The numbers that follow are not calculations or measurements: all are machine-learned estimates of what the specified method would give. Some random noise has been added.

We report the ML-estimated HSE interstitial-to-cluster binding energy for a single Cu interstitial attached to a monovacancy with one Bi substituted in its first shell in α-Ge (remark: all defects neutral) as 2.96 eV.
For a system consisting of a single Pd interstitial at the boundary between SiGe(001) and a film of CuGa2 (relaxed from COD 1524302) (remark: an idealized interface), the ML-estimated r²SCAN segregation energy per dopant atom is about -2.00 eV.
ML-estimated r²SCAN minimum segregation energy (interface minus semiconductor interior, at the most favourable site) for a single Zn atom replacing Ge placed at the TaRu-on-Ge(001) interface (remark: an idealized interface): about -1.1 eV.
Entry for the Zr interstitial at the interface that Si(111) forms with CuZn (remark: an idealized interface): ML-estimated r²SCAN best-site segregation energy (interface minus semiconductor interior) = -1.1 eV.
Property: E_bind for neutral defects (energy released on pairing); system: a Zr–vacancy defect pair (Zr_i–Vac_O) in tetragonal O3SrTi; ML-estimated HSE value: -0.14 eV.
Modelling the Ta(110)/Ti5Si3(10-10) junction incorporating 0.90 ML of C (remark: this method has passed no lab check, and failed one on pairs that react) with ML-estimated r2SCAN+rVV10, one finds that the relaxed separation work (lower of the values for leaving the impurity on the film or on the substrate) is 3.6 J/m².
Entry for a layer of Sn(100) on a substrate of polar orthorhombic hafnia-type ZrO2(210) with 8.6e14 atoms/cm² of Cl sandwiched between them (remark: not checked against measurements): ML-estimated r²SCAN relaxed work of separation = about 0.5 J/m².
For reference, the ML-estimated r²SCAN relaxed separation work for the Cu(111)/MoB2(10-14) stack with Cl impurities at 5.7e14 cm⁻² between the layers (remark: not checked against measurements) is 0.17 J/m².
The table lists the ML-estimated r2SCAN+rVV10 impurity-modified work of separation for a layer of Pt(001) on a substrate of RuO2(110) with B at 1/4 monolayer coverage sandwiched between them (remark: this method has passed no lab check, and failed one on pairs that react) as 1.8 J/m².
